Surrogate-model predictions

| formula | theory | remark | result |
|---|---|---|---|
| Be (0001) on top of CaSnO$_3$ (001) | ML-predicted r2SCAN+rVV10 | this method failed a lab check: a work of adhesion's change between two substrates | work of interfacial separation per unit area 2.65 J m-2 |
| P-3m1 BaMg2Bi2(0001) on I4/mmm SnF4(001) | ML-predicted r2SCAN+rVV10 | - | interface separation energy 0.82 J m-2 |
| P4/mmm Ba2Nb5O9(001) on P4/nmm PaAs2(001) | ML-predicted r2SCAN+rVV10 | - | interface separation energy 1.48 J m-2 |
| ZnGa$_2$O$_4$ (100) [Fd$\bar{3}$m]/Ba$_2$ZnN$_2$ (001) [I4/mmm] stack | ML-predicted r2SCAN+rVV10 | - | interface separation energy 1.89 J m-2 |
| P6/mmm YCu5(10-10) on C2/m In2Ge2O7(010) | ML-predicted r2SCAN+rVV10 | this method failed a lab check: work of separation | interface separation energy 2.77 J m-2 |
| In (101) [I4/mmm]/LaSF (101) [P4/nmm] stack | ML-predicted r2SCAN+rVV10 | this method failed a lab check: work of separation | interface separation energy 0.57 J m-2 |
| Hf$_3$AlN (001) [Cmcm]/Zr (10$\bar{1}$1) [P6$_3$/mmc] stack | ML-predicted r2SCAN+rVV10 | - | interface separation energy 4.12 J m-2 |
| Fm-3m Rh2P(111) on Fd-3m Si(110) | ML-predicted r2SCAN+rVV10 | this method failed a lab check: work of separation | interface separation energy 2.78 J m-2 |